A fitted model's guesses for materials that may not exist

With ML-r²SCAN with hybrid band edges, we obtain for the a-Zn0.6Sc0.4O1.2/Ge7Sn interface (remark: a learned potential made the glass; this method failed a lab check) an Ec(Zn0.6Sc0.4O1.2) - Ec(Ge7Sn) of 1.8 eV. Calculations on ScTi2N (Pbcm) with ML-r²SCAN, quasi-harmonic to first order yield a direction-averaged linear expansion coefficient αL(300 K) computed with the r2SCAN functional of 7 ppm/K. With ML-r²SCAN, we obtain for intermetallic Zr3TiZnPb (#63) a resistivity ρ at 300 K of 101 μΩ-cm. Calculations on intermetallic MgNiGa6 (#166) with ML-r²SCAN yield a plasma frequency ωp of 6.1 eV. Calculations on Cr at infinite dilution in zinc (#141) with ML-r²SCAN yield a solution enthalpy referenced to the pure solute element of 0.4 eV. With ML-r²SCAN, we obtain for SrGe2P2 (#105) a total (electronic + ionic) dielectric constant of 19. With ML-r²SCAN with hybrid band edges, we obtain for the a-Pr0.5Si0.5O1.27N0.32/single-layer MoS2 interface (remark: a learned potential made the glass; this method failed a lab check; 4f levels left out) an Ec(Pr0.5Si0.5O1.27N0.32) - Ec(MoS2) of 3.0 eV. Calculations on iron chromium vanadium oxide (Fe3CrV4O16) (#10) with ML-r²SCAN+U, with HSE06's ε∞ yield a total (electronic + ionic) dielectric constant of 14. With ML-HSE, we obtain for P vacancy in LaPO4 (C2/c) (remark: further charges may be stable) a (0/-1) CTL above the VBM of 2.7 eV. Calculations on amorphous Al46Y39As15 oxide with ML-r²SCAN (remark: a learned potential made the glass) yield a per-atom formation energy of -3.2 eV atom⁻¹. With ML-r²SCAN+rVV10, we obtain for the (010) surface of MgHg2Te3 (Cc) (from the bulk band edges) an ionization potential of 5.4 eV. Calculations on lanthanum indium bismuth selenide (La4In6BiSe6) (#146) with ML-r²SCAN+rVV10 yield a plasma frequency ωp of 2.1 eV. With ML-r²SCAN, we obtain for intermetallic Ta2RuAu (#25) a plasma frequency ωp of 4.8 eV. With ML-r²SCAN, we obtain for yttrium aluminum tungsten oxide (YAlWO6) (#163) a hole effective mass mp* of 4 m0. Calculations on a W(110) contact to single-layer antimonene with ML-r²SCAN+rVV10 yield a work of adhesion W_adh for rigid separation of 1.9 J/m^2. With ML-r²SCAN+rVV10, we obtain for C34H32N2O4 (#2) a hole effective mass mp* of 9 m0. With ML-HSE, we obtain for Lu on Ca's site in CaAl2O4 (P21/m) (remark: further charges may be stable) a (0/-1) CTL above the VBM of 6.5 eV. Calculations on an AlAs/InGaAs (62.5% In) heterostructure (substrate: InP(001)) with ML-HSE06 + SOC (remark: this method failed a lab check) yield an Ev(AlAs) - Ev(In0.625Ga0.375As) of -0.4 eV. Calculations on the interface between TaGe2 and InAs(001) with ML-r²SCAN yield an interface energy of 1.2 J/m^2. With an ML model of a dielectric-dependent hybrid + SOC, we obtain for a CaZr0.5Sn0.5O3/SrTiO3 heterostructure (substrate: PbZr0.25Sn0.75O3(001)) (remark: this method failed a lab check) an Ec(SrTiO3) - Ec(CaZr0.5Sn0.5O3) of -2.2 eV. Calculations on Sr2Bi3 (Immm) with ML-r²SCAN+rVV10 yield a predicted band gap of 0.0 eV. Calculations on the TaAs(001)/MoSe2(0001) interface with ML-r²SCAN+rVV10 (remark: this method failed a lab check) yield an interfacial work of separation of 1.8 J/m^2. With ML-r²SCAN, we obtain for strontium magnesium hydride (Sr6Mg7H26) (#12) a hole effective mass mp* of 1.6 m0. Calculations on calcium oxide (Ca3O2) (#63) with ML-r²SCAN yield an orientation-averaged linear expansion coefficient α(300 K) of 15 ppm/K.